formula; space group; case; method; remark; ionization potential [eV]
Sc2IF5; P4/mbm; (110) surface plane; ML-r²SCAN; -; 6.99
Cu4SnP10; R3m; (01-18) surface; ML-r²SCAN; -; 5.04
elpasolite GdNaCs2Br6; -; (110) surface plane; ML-r²SCAN; -; 6.81
PdGe2O6; C2; (001) surface plane; ML-r²SCAN; -; 7.89
Bi3SmS6; P2_1/m; (001) surface plane; ML-r2SCAN+rVV10; 4f levels left out; 5.86
PtIn10S10; Pbam; (001) surface; ML-r2SCAN+rVV10; -; 5.46
Ga2ZnS4; R32; (11-23) surface plane; ML-r²SCAN; -; 6.26
CaSb4O11; P6_322; (10-10) surface plane; ML-r2SCAN+rVV10; -; 7.13